Estimates from a network trained on simulations for materials that may not exist

At the ML-r2SCAN+U level, a neutral V_O center in Rb2Zr4O9 [C2/m] (O-rich) shows a ΔEf of 6.43 eV.

According to ML-r2SCAN meta-GGA, RbCaVO4 [Pnma] has an E_f of -2.87 eV/atom.

At the ML-r2SCAN with HSE06's shift level, melt-quenched amorphous Si-Ca-K-O-N (cation ratio Si:Ca:K = 68:19:13, N/(N+O) = 0.44) (remark: a learned potential made the glass; this method failed a lab check) shows a predicted Tauc band gap of 5.00 eV.

At the ML-r2SCAN meta-GGA level, an YIr2 contact on AlGaN2(000-1) shows a specific interface energy γi of 1.29 J/m2.